Estimated by a model fitted to DFT

TaSi2(10−11) (C40 type) covered by RuAl(110) | ML-r2SCAN+rVV10 (remark: this method has passed no lab check, and failed one on pairs that react) | interfacial work of separation 4.29 J/m^2